Estimates, from a fitted model

# ML-estimated volume per atom [Å³]; ML-estimated formation enthalpy [eV/atom]; ML-estimated room-temperature thermal conductivity [W/(cm K)]; ML-estimated Debye temperature [kelvins]; ML-estimated Young modulus [gigapascals]
RbBaPH2O5 is 14.1, -2.4, 0.0097, 286, 46.1
I7.8S0.2H9MoF3NO is 21, -0.74, 0.0086, 135, 13.0
CeGe6Mn6 is 15.1, -0.32, 0.0326, 452, 205
Li5Nb3O10 is 10.6, -2.7, 0.0188, 509, 138
Ca2CrHg3O8 is 15.0, -1.7, 0.0137, 243, 65
Pr3YZn3B6O18 is 11.0, -3.0, 0.0261, 479, 142
Bi2P3S2 is 24, -0.20, 0.0215, 187, 41.8
K3Nd14Ta6O36 is 14.6, -3.5, 0.0146, 380, 156
FeH10N2SF5 is 8.9, -1.2, 0.0144, 374, 33.9
Pd3Zn is 14.5, -0.36, 0.56, 285, 140
MnCuF6 is 11.9, -2.2, 0.0249, 339, 61
Sn0.3Ca0.7S is 24, -1.8, 0.0172, 331, 84
Zn3Bi6O10I is 17.5, -1.3, 0.0097, 218, 68
Ba3B5Pt9 is 16.6, -0.56, 0.191, 249, 134
C2/m Mg2As0.9V1.1O7 is 12.0, -2.4, 0.0296, 521, 129
HgTeClO is 24, -0.73, 0.0072, 140, 30.0
Cs2DyF6K is 21, -3.6, 0.0110, 227, 40.5
Re6Ag4S11 is 18.9, -0.41, 0.0113, 199, 73
Pr2Si1.8Ge0.2O7 is 13.1, -3.5, 0.0166, 467, 150
Sr3H4S2O11 is 11.7, -2.2, 0.0139, 361, 59
BaSrScH7 is 13.0, -0.63, 0.0263, 373, 71
Cl4Cu3Bi9O17 is 16.6, -1.2, 0.0156, 228, 68
LuMg2 is 25, -0.09, 0.254, 268, 66
P21/c LiCoHSeO5 is 10.8, -1.3, 0.0191, 393, 72